Crystal	Symmetry	Theory	B0 [GPa]
Ta4Nb4NiBeSi2	P4/nbm	ML-DFT (r2SCAN)	210